{"compound": "MoPt2", "space_group": "Cmmm", "method": "ML-LDA", "modulus of elasticity in shear [GPa]": 146}
{"compound": "Y5CoZn4", "space_group": "P4/mmm, tetragonal", "method": "ML-r²SCAN", "modulus of elasticity in shear [GPa]": 39.7}
{"compound": "YNb3In4Mo", "space_group": "I4/mmm, tetragonal", "method": "ML-r2SCAN+rVV10", "modulus of elasticity in shear [GPa]": 59}
{"compound": "KHf2Sb2O", "space_group": "P4/mbm", "method": "ML-r²SCAN", "modulus of elasticity in shear [GPa]": 24.2}
{"compound": "PaTa", "space_group": "Immm, orthorhombic", "method": "ML-r2SCAN+rVV10", "modulus of elasticity in shear [GPa]": 51}
{"compound": "Y4PdGa3", "space_group": "Pmm2, orthorhombic", "method": "ML-r²SCAN", "modulus of elasticity in shear [GPa]": 34.0}
{"compound": "Mo4GaB4", "space_group": "Fmmm, orthorhombic", "method": "ML-r²SCAN", "modulus of elasticity in shear [GPa]": 158}
{"compound": "In10Ag13Au8", "space_group": "P4/mmm, tetragonal", "method": "ML-r²SCAN", "modulus of elasticity in shear [GPa]": 20.4}
{"compound": "SrHfTa2Te4Se4", "space_group": "P4/mmm, tetragonal", "method": "ML-r2SCAN+rVV10", "modulus of elasticity in shear [GPa]": 20.6}
{"compound": "MgAl2Ge3Sb2O15", "space_group": "R3c", "method": "ML-r²SCAN", "modulus of elasticity in shear [GPa]": 117}
{"compound": "La7HoSi4C4", "space_group": "Fmmm", "method": "ML-GGA-PBEsol", "modulus of elasticity in shear [GPa]": 38.6}
{"compound": "La6Mg23Bi", "space_group": "Fm-3m, cubic", "method": "ML-r²SCAN", "modulus of elasticity in shear [GPa]": 23.0}
{"compound": "TlSbF6", "space_group": "R-3", "method": "ML-r²SCAN", "modulus of elasticity in shear [GPa]": 7.3}
{"compound": "Sn2MnIrO6", "space_group": "Fm-3m", "method": "ML-r2SCAN+U", "modulus of elasticity in shear [GPa]": 71}
{"compound": "Dy4Si3O12", "space_group": "P-1, triclinic", "method": "ML-r²SCAN", "modulus of elasticity in shear [GPa]": 66}
{"compound": "Ba6Mn5O15", "space_group": "R32", "method": "ML-r2SCAN+U", "modulus of elasticity in shear [GPa]": 50}